Calculated results with some random noise added

Within approximate HSE06, Si substituting for Al in w-AlN is found to have a location of ε(+1/-1) above the valence band edge of 5.13 eV.
Within approximate HSE06, H at an interstitial site next to an extra H atom between lattice sites in bixbyite Sc2O3 is found to have a location of ε(0/-2) above the valence band edge of 4.05 eV.
C occupying one N site next to Mg substituting for Ga in wurtzite GaN was studied in approximate HSE06, where its position of the +4/+2 level above the VBM equals 0.7 eV.
Within approximate HSE06, the nearest-neighbour pair of N substituting for O and Mg at a site normally held by Al in α-Al2O3 is found to have a location of ε(+3/+2) above the valence band edge of 1.45 eV.
Within approximate HSE06, fluorine in place of one oxygen atom paired with a fluorine atom occupying an oxygen site in sinoite (Si2N2O) is found to have a transition level above valence band (+2/0) of 2.64 eV.
Within approximate HSE06, a single O vacancy and a single Hf atom replacing Y side by side in cubic Y2O3 (Ia-3) (remark: at or just beyond a band edge in HSE06) is found to have a ε(-2/-3) − E_V of 5.85 eV.
Within approximate HSE06, a phosphorus-on-silicon substitution adjacent to a vanadium-on-silicon substitution in 4H-carborundum (No. 186) is found to have a donor level (+1/0) above Ev of 1.72 eV.
Te occupying one As site and O at a site normally held by As side by side in zinc-blende AlAs was studied in approximate HSE06 (remark: the host may rearrange around O_As–Te_As(0)), where its location of ε(+2/0) above the valence band edge equals 0.79 eV.